Estimates, from a fitted model

Columns: ML-estimated band gap [eV]; ML-estimated enthalpy of formation [eV per atom]; ML-estimated bulk modulus [gigapascals]; ML-estimated volume per atom [Å³ per atom]; ML-estimated static dielectric constant
RbTbO2 5.03, -2.99, 86, 17.32, 13.2
Sm₉S₆O₇.₅ 3.69, -3.43, 112, 18.29, 16.4
Y₆Ba(GeSe₇)₂ 1.80, -1.69, 55, 25.3, 15.7
Si₃Cd₄Be₂As₈ 1.42, -0.21, 73, 21.7, 13.3
rubidium zinc molybdenum oxide Rb₂Zn₂Mo₂O₉ 3.99, -2.07, 29.5, 18.12, 7.3
CaSm₀.₈Y₁.₂Sc₂O₇ 5.41, -3.81, 154, 12.78, 23.4
Si₀.₉₅Sn₀.₀₅ 0.96, -0.02, 90, 20.8, 12.1
Al₃Ga₃SiAg₆S₁₄ 3.10, -0.80, 66, 20.9, 8.4
cadmium zinc selenide Cd₀.₀₃Zn₀.₉₇Se 2.61, -0.85, 63, 22.9, 8.9
Rb₂PCuS₄ 2.64, -0.92, 23.1, 26.6, 7.2
lutetium holmium vanadium oxide Lu₀.₂₉Ho₀.₇₁VO₄ 3.68, -3.17, 138, 13.17, 11.1
holmium bismuth telluride HoBiTe₃ 0.22, -0.82, 36.6, 32.7, 47.7
Ag2Yb2GeS6 1.97, -1.18, 59, 21.3, 13.3
Cd₃V₂Zn₈Te₃O₂₅ 3.06, -1.68, 118, 12.29, 12.9
Na₁.₉₉Rb₀.₀₁Nb₄Se₄O₁₉ 3.58, -1.98, 46.9, 14.22, 26.4
As0.95GaN0.05 1.21, -0.39, 76, 22.0, 13.3